Surrogate-model predictions

crystal & functional & remark & result \\
\hline
Cu3Au(111) on N-ended Ti3AlN(111) (antiperovskite structure) & ML-estimated r2SCAN+rVV10 & this method has passed no lab check, and failed one on pairs that react & work of interfacial separation per unit area 2.48 J/m^2 \\
SrMg$_{2}$Sb$_{2}$(0001) (P$\bar{3}$m1)/ZnF$_{2}$(101) (P4$_{2}$/mnm) interface & ML-estimated r2SCAN+rVV10 & - & interface separation energy 0.91 J/m^2 \\
LiH(100) (Fm$\bar{3}$m)/InAs(100) (F$\bar{4}$3m) interface & ML-estimated r2SCAN+rVV10 & - & interface separation energy 0.45 J/m^2 \\
P63/mmc Ti(10-10) on Pm-3m Ca3SnO(110) & ML-estimated r2SCAN+rVV10 & this method failed a lab check: work of separation & interface separation energy 1.67 J/m^2 \\
Pm-3m YMg(110) on I4/m Zr5Te4(100) & ML-estimated r2SCAN+rVV10 & - & interface separation energy 1.25 J/m^2 \\
Ba$_{3}$SnO(100) (Pm$\bar{3}$m)/CoSi$_{2}$(110) (Fm$\bar{3}$m) interface & ML-estimated r2SCAN+rVV10 & - & interface separation energy 2.03 J/m^2 \\
Im-3m V(100) on Pnnm NiSb2(101) & ML-estimated r2SCAN+rVV10 & - & interface separation energy 2.8 J/m^2 \\
I41/amd Sn(110) on R-3 MgPSe3(0001) & ML-estimated r2SCAN+rVV10 & this method failed a lab check: work of separation & interface separation energy 0.3 J/m^2 \\
Th(100) (Fm$\bar{3}$m)/CuTe(001) (Pmmn) interface & ML-estimated r2SCAN+rVV10 & - & interface separation energy 1.86 J/m^2 \\
Co$_{2}$MnSi(111) (Fm$\bar{3}$m)/Pt$_{3}$Ge$_{2}$(100) (Pnma) interface & ML-estimated r2SCAN+rVV10 & - & interface separation energy 3.97 J/m^2 \\
GdSb(100) (Fm$\bar{3}$m)/YCu$_{5}$(0001) (P6/mmm) interface & ML-estimated r2SCAN+rVV10 & - & interface separation energy 1.95 J/m^2 \\
MgAl$_{2}$O$_{4}$(110) (Fd$\bar{3}$m)/RbI(110) (Fm$\bar{3}$m) interface & ML-estimated r2SCAN+rVV10 & - & interface separation energy 0.42 J/m^2 \\
YPt$_{3}$(111) (Pm$\bar{3}$m)/K$_{2}$Te(111) (Fm$\bar{3}$m) interface & ML-estimated r2SCAN+rVV10 & this method failed a lab check: work of separation & interface separation energy 0.91 J/m^2 \\
Au(100) (Fm$\bar{3}$m)/ZnCr$_{2}$O$_{4}$(100) (Fd$\bar{3}$m) interface & ML-estimated r2SCAN+rVV10 & this method failed a lab check: work of separation & interface separation energy 1.34 J/m^2 \\
Nb(100) (Im$\bar{3}$m)/Ba$_{2}$ZnAs$_{2}$(010) (Ibam) interface & ML-estimated r2SCAN+rVV10 & this method failed a lab check: work of separation & interface separation energy 1.95 J/m^2 \\
ScPt$_{3}$(111) (Pm$\bar{3}$m)/Bi$_{2}$Te$_{2}$Se(0001) (R$\bar{3}$m) interface & ML-estimated r2SCAN+rVV10 & this method failed a lab check: work of separation & interface separation energy 1.32 J/m^2 \\